Surrogate-model predictions

Q: What does estimated r2SCAN+rVV10 give for the Cu<sub>15</sub>Si<sub>4</sub>(110)/IrSb<sub>3</sub>(110) interface (remark: this method failed a lab check: work of separation)?
A: The work of separation is 2.48 J/m2.

Q: What does estimated r2SCAN+rVV10 give for Cmcm ScSi(010) on I41/amd YSi2(103)?
A: The work of separation is 1.81 J/m2.

Task: estimate the estimated r2SCAN+rVV10 result for thortveitite-structured Y<sub>2</sub>Si<sub>2</sub>O<sub>7</sub>(111) covered by Ir(111) (remark: this method failed a lab check: a work of adhesion's change between two substrates).
Answer: work of separation 0.93 J/m2

Task: estimate the estimated r2SCAN+rVV10 result for the Ba<sub>2</sub>Nb<sub>5</sub>O<sub>9</sub>(001)/CsAu(100) interface (remark: this method failed a lab check: work of separation).
Answer: work of separation 0.71 J/m2

Task: estimate the estimated r2SCAN+rVV10 result for the HoRh(110)/Na(100) interface.
Answer: work of separation 0.96 J/m2

Task: estimate the estimated r2SCAN+rVV10 result for the BP(100)/Si(111) interface.
Answer: work of separation 2.8 J/m2

Task: estimate the estimated r2SCAN+rVV10 result for the LiZn(111)/tetragonal GeO<sub>2</sub>(100) interface (remark: this method failed a lab check: work of separation).
Answer: work of separation 1.17 J/m2

Task: estimate the estimated r2SCAN+rVV10 result for the Co<sub>2</sub>MnSi(111)/TiSe(10-10) interface.
Answer: work of separation 2.69 J/m2

Q: What does estimated r2SCAN+rVV10 give for the Ni<sub>3</sub>Si(100)/LaSn<sub>3</sub>(100) interface?
A: The work of separation is 3.59 J/m2.

Q: What does estimated r2SCAN+rVV10 give for the Hf<sub>2</sub>Te(100)/SiO<sub>2</sub>(110) [I-42d] interface (remark: this method failed a lab check: work of separation)?
A: The work of separation is 1.84 J/m2.

Q: What does estimated r2SCAN+rVV10 give for the Ba<sub>2</sub>NF(01-12)/rhombohedral Al<sub>2</sub>O<sub>3</sub>(0001) interface?
A: The work of separation is 1.67 J/m2.

Task: estimate the estimated r2SCAN+rVV10 result for I41/amd Mo2N(101) on Pnnm CuSe2(101).
Answer: work of separation 3.7 J/m2

Task: estimate the estimated r2SCAN+rVV10 result for I41/amd Sn(100) on P63mc CdSe(10-10) (remark: this method failed a lab check: work of separation).
Answer: work of separation 0.53 J/m2

Task: estimate the estimated r2SCAN+rVV10 result for P63mc CdS(0001)A on P63mc MgTe(11-20).
Answer: work of separation 0.36 J/m2

Task: estimate the estimated r2SCAN+rVV10 result for R-3m KDyS2(0001) on P4/nmm PbBrF(001).
Answer: work of separation 0.22 J/m2

Q: What does estimated r2SCAN+rVV10 give for the FePt(100)/AlGaN<sub>2</sub>(010) [wurtzite (10-10)] interface (remark: this method failed a lab check: work of separation)?
A: The work of separation is 2.15 J/m2.

Q: What does estimated r2SCAN+rVV10 give for the NbAu<sub>2</sub>(10-10)/SrMg<sub>2</sub>As<sub>2</sub>(10-11) interface (remark: this method failed a lab check: work of separation)?
A: The work of separation is 1.76 J/m2.

Task: estimate the estimated r2SCAN+rVV10 result for the Ni<sub>3</sub>S<sub>2</sub>(10-11)/Ni<sub>3</sub>Sn<sub>4</sub>(001) interface.
Answer: work of separation 1.48 J/m2

Q: What does estimated r2SCAN+rVV10 give for the CoSn(0001)/NdZn(111) interface?
A: The work of separation is 3.31 J/m2.

Task: estimate the estimated r2SCAN+rVV10 result for Pm-3m LaSn3(110) on Pm-3m CoAl(110).
Answer: work of separation 2.31 J/m2

Q: What does estimated r2SCAN+rVV10 give for P63/mmc Re(0001) on I41/amd YSi2(101)?
A: The work of separation is 3.65 J/m2.

Task: estimate the estimated r2SCAN+rVV10 result for the Na(110)/Sr<sub>3</sub>SiO(010) interface (remark: this method failed a lab check: work of separation).
Answer: work of separation 0.61 J/m2

Q: What does estimated r2SCAN+rVV10 give for the Ba<sub>3</sub>SnO(100)/TiN(100) interface?
A: The work of separation is 1 J/m2.

Q: What does estimated r2SCAN+rVV10 give for the MoSe<sub>2</sub>(0001)/PbSe(110) interface?
A: The work of separation is 0.37 J/m2.

Task: estimate the estimated r2SCAN+rVV10 result for I41/amd Mo2N(101) on P42/mnm TaO2(100).
Answer: work of separation 2.52 J/m2

Task: estimate the estimated r2SCAN+rVV10 result for the ScTe(10-13)/Ta(110) interface.
Answer: work of separation 2.48 J/m2

Task: estimate the estimated r2SCAN+rVV10 result for the GeSe(100)/CuInTe<sub>2</sub>(001) interface.
Answer: work of separation 0.27 J/m2

Q: What does estimated r2SCAN+rVV10 give for the Nb<sub>3</sub>B<sub>4</sub>(001)/InGaAs<sub>2</sub>(100) [zincblende (110)] interface (remark: this method failed a lab check: work of separation)?
A: The work of separation is 2.63 J/m2.

Q: What does estimated r2SCAN+rVV10 give for R-3m RbNdS2(0001) on Pnna GeAsSe(001)?
A: The work of separation is 0.27 J/m2.

Q: What does estimated r2SCAN+rVV10 give for the Sn(100)/Fe<sub>3</sub>Al<sub>2</sub>Si<sub>4</sub>(001) interface?
A: The work of separation is 2.22 J/m2.

Task: estimate the estimated r2SCAN+rVV10 result for the Nb<sub>2</sub>Se(100)/Pd(100) interface.
Answer: work of separation 3.21 J/m2

Q: What does estimated r2SCAN+rVV10 give for the TaSi<sub>2</sub>(10-10)/PbTi<sub>3</sub>O<sub>7</sub>(001) interface (remark: this method failed a lab check: work of separation)?
A: The work of separation is 2.08 J/m2.